Compound; Theory; Free energy of segregation to grain boundaries [eV]
palladium in cobalt at 400 K; ML-r²SCAN; -0.32
arsenic in palladium at 500 K; ML-r²SCAN; -0.68
Na in Ti at 850 K; ML-r²SCAN; -0.25
bromine in rhodium at 450 K; ML-r²SCAN; -1.45